These calculated values have been blurred a little, so none is exact

Within approximate HSE06, the F_i defect in the first coordination shell of the C_Si substitutional defect in diamond cubic Si is found to have a transition level above valence band (+1/-1) of 0.79 eV. A single O interstitial as a nearest neighbour of the Cl-on-O substitution in alpha-Al2O3 (R-3c) was studied in approximate HSE06, where its ε(+1/-1) − E_V equals 4.03 eV. Within approximate HSE06, As replacing a C atom next to O replacing a C atom in diamond (remark: As_C–O_C(0) has rearranged away from the named sites; As_C–O_C(-1) is lower with its parts further apart) is found to have a E(0/-1) − E_VBM of 3.66 eV.